GaMo on amorphous SiO2; ML-r²SCAN (remark: a learned potential made the glass; this method failed a lab check); effective work function: 4.29 eV
SnHfSi<sub>2</sub>O<sub>7</sub> (#5); ML-r²SCAN; estimated band gap: 3.38 eV
amorphous SiO<sub>2</sub>/HfO<sub>2</sub> interface modified by an oxide layer of 75 at.% Al and 25 at.% Sr on a cation basis; ML-r²SCAN (remark: a learned potential made the glass; this method failed a lab check; the HfO2 is largely crystalline); threshold shift: -0.286 V
BaTe (#225), Cu<sub>Te</sub> defect; ML-r2SCAN+rVV10 with HSE06 band edges (remark: further charges may be stable); transition level above valence band (0/-1): 1.74 eV
K<sub>3</sub>NSeO<sub>3</sub> (#161), Vac<sub>N</sub> defect; ML-DD-RSH-CAM (remark: further charges may be stable); transition level above valence band (+1/0): 4.24 eV
P3121 BaZnO2(01-12) on F-43m BN(110); ML-r2SCAN+rVV10 (remark: this method failed a lab check); work of separation: 1.68 J/m²
AuRb<sub>3</sub>Te<sub>2</sub>(10-11) surface (#167); ML-r2SCAN+rVV10; ionization potential: 3.37 eV
Sc3IrO6 (R-3); ML-r²SCAN; estimated band gap: 2.50 eV
ZnMgSe<sub>2</sub> (#156), Tm<sub>Zn</sub> defect; ML-r2SCAN+rVV10 with HSE06 band edges (remark: further charges may be stable; 4f levels left out); transition level above valence band (+1/0): 2.73 eV
cubic CaF<sub>2</sub>(111) on a cubic C(111) substrate, fit 3; ML-r2SCAN+rVV10 (remark: this method failed a lab check); work of separation: 0.76 J/m²
monolayer PtSe2 on TiN(100); ML-r2SCAN+rVV10 with HSE06 band edges (remark: this method failed a lab check); electron barrier: 0.49 eV
ScB<sub>12</sub>–CdTe(001) interface; ML-r2SCAN with HSE06 band edges (remark: this method failed a lab check); electron barrier: 0.29 eV
amorphous As<sub>25</sub>Ga<sub>23</sub>Se<sub>52</sub>; an ML model of a learned potential; density: 4.52 g/cm³
Tl in Cu at 400 K; ML-r²SCAN; free energy of segregation to grain boundaries: -0.77 eV
Cu2ZnSiTe4 (I-42m), P on Si's site; ML-r2SCAN+rVV10 with HSE06 band edges (remark: further charges may be stable); transition level above valence band (+1/0): 0.39 eV
PtTi<sub>3</sub>C(0 1 1) surface (#63); ML-r²SCAN; work function: 3.93 eV
NiCu<sub>2</sub>Se<sub>4</sub> (#2); ML-r²SCAN; formation energy: -0.19 eV per atom
Na5SnP3 (P21/c); ML-r²SCAN; formation energy: -0.50 eV per atom
AgZr<sub>4</sub>N<sub>2</sub> (#63); ML-r2SCAN+D4; bulk modulus: 174 GPa
IrKSeS (#139), interchange of one Se atom and one K atom, charge: 0; ML-r2SCAN+rVV10; energy to exchange two nearby atoms: 4.19 eV
C<sub>16</sub>H<sub>21</sub>N<sub>3</sub>(0 1 0) surface (#9), from the bulk band edges; ML-r²SCAN; ionization potential: 4.82 eV
AlZnRh<sub>3</sub>S<sub>7</sub> (#173); ML-r²SCAN; static dielectric constant: 13.7
BiSeI (#156); ML-G0W0 with spin-orbit coupling; estimated band gap: 1.42 eV
a-Si<sub>0.7</sub>Sn<sub>0.3</sub>O<sub>2</sub> on a Ge substrate; ML-r2SCAN with hybrid band edges (remark: a learned potential made the glass; this method failed a lab check); electron barrier: 1.93 eV
CaBa<sub>4</sub>O<sub>5</sub> (#166); ML-r2SCAN+rVV10; formation energy: -2.89 eV per atom
amorphous Ge<sub>46</sub>Nb<sub>38</sub>Te<sub>16</sub>; ML-r²SCAN (remark: a learned potential made the glass); static dielectric constant: 20.2
Sc<sub>3</sub>P<sub>2</sub>O(0 0 1) surface (#21); ML-r²SCAN; work function: 3.39 eV
IrInCl<sub>6</sub> (#5); ML-r2SCAN+rVV10; mean electron effective mass: 3.1 electron masses
Tl(10-10)–1L-SnS<sub>2</sub> interface; ML-r2SCAN+rVV10; unrelaxed work of separation: 0.54 J/m²
amorphous Ga<sub>8</sub>Ge<sub>23</sub>Te<sub>69</sub>; ML-r2SCAN+D3 (remark: a learned potential made the glass); formation energy: 0.00 eV/atom
Pnma SrHfO3(010) on I41/amd ScVO4(110); ML-r2SCAN+rVV10 with HSE06 band edges; valence offset (film less substrate): 1.05 eV
AlPt<sub>2</sub>Fe<sub>3</sub> (#10); ML-r²SCAN; bulk modulus: 188 GPa